Estimates, from a fitted model

Columns: ML-estimated fundamental band gap [eV]; ML-estimated Debye temperature θ_D [K]
MgCuPdO4: 1.44 446
Y0.9Ca0.1CrO3: 3.14 615
K3Sc3PbSe8O24: 4.48 279
Cs2Ga1.25Al0.75Se5: 2.34 146
Sr2CdCl2O2 (I4/mmm): 3.69 296
GaAs0.89P0.11: 1.52 351
Mg2TaN3: 2.44 544
SrFeGdO4: 2.43 430
LiGdS2: 3.37 298
MgAl0.1V1.9O4: 1.56 584
In0.3B0.7P: 1.79 550
Ir2Ti2O7: 1.38 488
OSi3: 1.10 519
Ce0.85Pr0.15MnSbO: 0.55 247
Cs2NaDyBr6: 5.39 145
MgTeO4: 3.92 574
Tl1.98Na0.02HgGeTe4: 0.55 119
LiGa0.75Al0.25Te2: 2.12 194
Ge0.36TePb0.64: 0.43 166
Rb2AsH1.25Na3.75O6: 4.24 316
RbF2: 3.44 184
TlDyS1.2Se0.8: 1.75 193
EuYMo2O9: 3.24 360
MgLaNaSe3: 2.92 234